Approximate values from a learned model:

crystal; space group; system; theory; IP [eV]
rhombohedral MnHfO3; R-3; (10-17) slab, from the bulk band edges; ML-r²SCAN+U; 5.88
rhombohedral FrTlO2; R-3m; (10-11) slab, from the bulk band edges; ML-DFT-r2SCAN; 3.64